According to ML-r²SCAN, the (01-12) surface of BaAl2O(BO3)2 (R32) has an ionization potential (IP) of 6.03 eV.
At the ML-r²SCAN level, the (001) surface of strontium rhenium oxide (Sr<sub>2</sub>ReO<sub>4</sub>) (P4/n, #85) shows an ionization potential (IP) of 2.54 eV.
At the ML-r2SCAN+rVV10 level, the MgGeSb<sub>2</sub>(110) surface (I-42d, #122) shows an ionization potential (IP) of 4.96 eV.
According to ML-r2SCAN+rVV10, the Be<sub>3</sub>TeS<sub>2</sub>(010) surface (Cc, #9) has an ionization potential (IP) of 6.11 eV.
According to ML-r²SCAN, the Rb<sub>2</sub>AgSbO<sub>4</sub>(110) surface (P4/mmm, #123) has an ionization potential (IP) of 4.33 eV.
At the ML-r²SCAN level, the (0001) surface of Ba2Sr(PO4)2 (R-3m) shows an ionization potential (IP) of 4.39 eV.
At the ML-r²SCAN level, the (10-1) surface of YBeVO4 (P21/m) shows an ionization potential (IP) of 3.35 eV.
At the ML-r²SCAN level, the Zn<sub>2</sub>Ga<sub>2</sub>Y<sub>2</sub>As<sub>4</sub>SeS(0001) surface (P3m1, #156) shows an ionization potential (IP) of 5.37 eV.
According to ML-r²SCAN, the GdLuAlRhSe<sub>6</sub>(10-1) surface (P2<sub>1</sub>/m, #11) has an ionization potential (IP) of 5.51 eV.
At the ML-r2SCAN+rVV10 level, the (100) surface of NaTlBr4 (P212121) shows an ionization potential (IP) of 7.26 eV.
At the ML-r²SCAN level, the (0001) surface of strontium lead oxide (Sr<sub>3</sub>PbO<sub>4</sub>) (R-3c, #167) shows an ionization potential (IP) of 4.17 eV.
At the ML-r2SCAN+rVV10 level, the La<sub>4</sub>NS<sub>3</sub>Cl<sub>3</sub>(10-10) surface (P6<sub>3</sub>mc, #186) shows an ionization potential (IP) of 5.76 eV.
At the ML-r²SCAN level, the YSeI(010) surface (Pmmn, #59) shows an ionization potential (IP) of 6.53 eV.
According to ML-r²SCAN, the (130) surface of Li4PoO4 (Cmcm) has an ionization potential (IP) of 4.68 eV.
According to ML-r2SCAN+rVV10, the (111) surface of zinc silicide (Zn<sub>2</sub>Si) (Fm-3m, #225) has an ionization potential (IP) of 4.18 eV.
According to ML-r2SCAN+rVV10, the Mg<sub>2</sub>ZnTeS<sub>2</sub>(100) surface (Cmc2<sub>1</sub>, #36) has an ionization potential (IP) of 6.39 eV.